CSc₂ZnZr (P4/mmm) by ML-r2SCAN meta-GGA => plasma energy ħω_p 1.8 eV
CaCu₄Ge₂ (Pnma) by ML-r2SCAN meta-GGA => plasma energy ħω_p 4.1 eV
Ir₂Mg₂Si (Immm) by ML-r2SCAN, from the Fermi surface => average unscreened plasma frequency 5.6 eV
ordered Sr₀.₅Ca₀.₅Ir₂ (F-43m) by ML-r2SCAN meta-GGA => plasma energy ħω_p 3.7 eV
AsAu₃Sr₂ (Imm2) by ML-r2SCAN meta-GGA => plasma energy ħω_p 3.6 eV
Cu₃O₄ (P4₂/mmc) by ML-r2SCAN+rVV10 => plasma energy ħω_p 1.8 eV
Mg2Zr2Ga2Co22Pd3 (R3m) by ML-r2SCAN meta-GGA => plasma energy ħω_p 3.1 eV
Zn3Sn4Ge2Pb3 (P3) by ML-r2SCAN meta-GGA => plasma energy ħω_p 3.3 eV
Cu₂FeZn₃ (P4/mmm) by ML-r2SCAN meta-GGA => plasma energy ħω_p 6.2 eV
CuMn₂Ni₄Pd₆Pt₅ (I4/mmm) by ML-r2SCAN meta-GGA => plasma energy ħω_p 4.9 eV
Lu8Ge3TeIr3Se (P3m1) by ML-r2SCAN+rVV10 => plasma energy ħω_p 2.5 eV
NiSiSn (P4/nmm) by ML-r2SCAN meta-GGA => plasma energy ħω_p 6.2 eV
SrLa2Hg2PPd15 (Cm) by ML-r2SCAN meta-GGA => plasma energy ħω_p 2.8 eV
Al₂ScTi (F222) by ML-r2SCAN meta-GGA => r2SCAN plasma frequency 2.7 eV
Co₄MgSn₆ (C2/m) by ML-r2SCAN meta-GGA => plasma energy ħω_p 2.6 eV
FeIrNi (Pmma) by ML-r2SCAN meta-GGA => plasma energy ħω_p 3.8 eV